At the ML-DFT (r2SCAN) level, the (100) surface of CaZn4 (Cmcm) shows a work function of 3.70 eV.
At the ML-r2SCAN+rVV10 level, non-crystalline Te-Al-As-S (28 at.% Al, 28 at.% As and 11 at.% S, balance Te) (remark: a learned potential made the glass) shows a formation energy of -0.37 eV/atom.